Formula; Symmetry; Functional; Bulk/shear modulus ratio
Ca4GeSe5; I4, no. 79; ML-r2SCAN+rVV10; 1.54
Sr2NIn6; P-3m1, no. 164; ML-DFT (r2SCAN); 2.28
Sn3BN5; Pnma, no. 62; ML-DFT (r2SCAN); 1.89
NiZn10La8P3; P2/m, no. 10; ML-DFT (r2SCAN); 2.28
Th2Os2Si2C; C2/m; ML-DFT (r2SCAN); 1.99
PaLa3Na3S8; R-3m, no. 166; ML-r2SCAN+rVV10; 1.80
AgCu3GeF8; C2/c, no. 15; ML-DFT (r2SCAN); 4.10
PbY2O2; I4/mmm, no. 139; ML-DFT (r2SCAN); 2.23
GdAlAsAu; P4/nmm, no. 129; ML-DFT (r2SCAN); 2.28
SrMg2ZnSi; I4mm; ML-DFT (r2SCAN); 1.30
Sc2Na2S7; C2/c, no. 15; ML-DFT (r2SCAN); 1.97
Mg2SnSb2; P-3m1; ML-r2SCAN+rVV10; 2.40
Sc4Sr5Rh; I4/mmm; ML-DFT (r2SCAN); 1.77
C18H18Br2F4N2Pd; P-1, no. 2; ML-r2SCAN+rVV10; 2.49
K5Rb2BiClF9; I41/amd; ML-r2SCAN+U; 2.19
LaZn8Ge6Pt3Au2; P-4m2, no. 115; ML-DFT (r2SCAN); 3.69